A machine-learned model estimated all of the following values to approximate the stated functional; they are not calculations or measurements. Some random noise has been added.

Property: pairing energy (isolated neutral defects minus neutral pair, positive if bound); system: the nearest-neighbour configuration of an added S atom on top of the layer and an extra Cu atom on the monolayer in 1L MoS2; ML-estimated HSE06 hybrid DFT value: 2.0 eV.
ML-estimated r2SCAN meta-GGA segregation energy per atom (most stable interface position minus a position inside the semiconductor) for substitutional Bi at the interface of Si(001) with an overlayer of CuAl (remark: an idealized interface): -1.30 eV.
With ML-estimated HSE06 hybrid DFT, the trapping energy (energy released when the neutral cluster binds one more neutral interstitial) for a cluster of one B substituted next to a vacancy in diamond cubic silicon (No. 227) after capturing Li at an interstitial site is about 2.0 eV.
The predicted relaxed work of separation for the Ga(010)-on-NaF(001) interface carrying 5.7 O atoms per square nanometre (remark: not checked against measurements), using ML-estimated r2SCAN meta-GGA, is 0.4 J m⁻².
Checked the ML-estimated HSE06 hybrid DFT binding energy of the complex (positive means attraction) for neutral pair from neutral constituents for interstitial W next to interstitial Zn in rutile GeO2 (P42/mnm) and got about -0.3 eV.
Within the ML-estimated HSE06 hybrid DFT approximation, the complex binding energy (neutral defects, positive = bound) for a nearest-neighbor Oᵢ–Auᵢ pair in cubic boron arsenide takes the value 0.8 eV.
For the Zn-Re pair (Znᵢ–Re_Al) in alpha-aluminium oxide (R3̄c), the Eb for neutral defects (isolated defects minus complex) expected from ML-estimated HSE06 hybrid DFT is about 1.6 eV.
Question: For the vacancy–niobium complex (VB–NbB) in h-BN (P6$_{3}$/mmc, #194), what is the E$_{b}$ for neutral defects (positive means attraction) in ML-estimated HSE06 hybrid DFT? Answer: 7.05 eV.
Turning to Te occupying one Si site at the boundary between Si(001) and a film of Ni2In3 (remark: an idealized interface), the ML-estimated r2SCAN meta-GGA interfacial segregation energy amounts to about -1.93 eV.
